Estimated by a model fitted to DFT

ML-DFT-HSE06 predicts that a pair made of a Ta substitutional on Zr and an Y substitutional on Hf in monoclinic HfZrO4 [Pc] (alloy in an ordered configuration) (remark: shallow levels aren't counted) has a transition level below conduction band (+1/0) of 5.13 eV.
estimated DFT-HSE06 gives a pair made of substitutional Bi and substitutional Cl in cubic diamond (C) (remark: shallow levels aren't counted) a transition level below conduction band (-1/-2) of 0.56 eV.
estimated DFT-HSE06 gives a pair made of an interstitial F atom and an interstitial Fe atom in m-ZrO2 (remark: shallow levels aren't counted) a transition level below conduction band (+3/+2) of 4.55 eV.
ML-DFT-HSE06 predicts that a pair made of an Al substitutional on B and a Cu substitutional on B in cubic BN (remark: shallow levels aren't counted) has a transition level below conduction band (+1/0) of 5.57 eV.
ML-estimated DFT-HSE06 predicts that a pair made of a Zn substitutional on Si and an interstitial Na atom in alpha-quartz SiO2 [P3_221] (remark: shallow levels aren't counted) has a transition level below conduction band (0/-1) of 6.04 eV.
ML-estimated DFT-HSE06 gives a pair made of a Lu substitutional on Ga and a S substitutional on O in beta-Ga2O3 (remark: shallow levels aren't counted) a transition level below conduction band (+2/0) of 2.49 eV.
estimated DFT-HSE06 predicts that a pair made of an Al substitutional on Hf and a Hf-site vacancy in monoclinic HfO2 [P2_1/c] (remark: shallow levels aren't counted) has a transition level below conduction band (-1/-3) of 3.64 eV.
ML-predicted DFT-HSE06 gives a pair made of a Mg substitutional on Al and a P substitutional on N in wurtzite AlN [P6_3mc] (remark: shallow levels aren't counted) a transition level below conduction band (+1/0) of 4.39 eV.
ML-DFT-HSE06 predicts that a pair made of a Ca substitutional on Zn and an O antisite on the Zn site in wurtzite ZnO [P6_3mc] (remark: shallow levels aren't counted) has a transition level below conduction band (-1/-2) of 0.05 eV.
ML-predicted DFT-HSE06 gives a pair made of a Mg substitutional on Si and an interstitial Ni atom in zircon-type ZrSiO4 (remark: shallow levels aren't counted) a transition level below conduction band (+1/0) of 4.92 eV.
ML-DFT-HSE06 gives a pair made of a Ga substitutional on P and a Se substitutional on P in zincblende InP (remark: shallow levels aren't counted) a transition level below conduction band (+1/0) of 0.75 eV.
ML-estimated DFT-HSE06 gives a pair made of a Ga substitutional on Si and a vanadium substitutional on Si in 4H-SiC [P6_3mc] (remark: shallow levels aren't counted) a transition level below conduction band (0/-1) of 1.57 eV.
ML-estimated DFT-HSE06 predicts that a pair made of a C substitutional on Si and an interstitial Li atom in beta-Si3N4 (remark: shallow levels aren't counted) has a transition level below conduction band (-1/-3) of 0.98 eV.
ML-DFT-HSE06 gives a vacancy of Ga next to interstitial Li in wurtzite GaN [P63mc] (remark: shallow levels aren't counted) a transition level below conduction band (-1/-2) of 1.73 eV.
estimated DFT-HSE06 predicts that a pair made of a Ga substitutional on Sc and a Mo substitutional on Sc in cubic Sc2O3 [Ia-3] (remark: shallow levels aren't counted) has a transition level below conduction band (+2/+1) of 3.04 eV.
estimated DFT-HSE06 gives a pair made of a Si substitutional on O and an O-site vacancy in rutile TiO2 [P4_2/mnm] (remark: shallow levels aren't counted) a transition level below conduction band (+8/+6) of 1.61 eV.